A fitted model's guesses for materials that may not exist:

We ran ML-PBEsol on Mg2Zn2Al3 (C2/m) and found that its modulus of rigidity is 27.5 GPa.